tetragonal ScHf2Rh3 [P4/mmm]; ML-DFT-r2SCAN; formation energy: -0.95 eV/atom
Hg3(PO4)Cl [P213]; ML-DFT-r2SCAN; formation energy: -1.29 eV/atom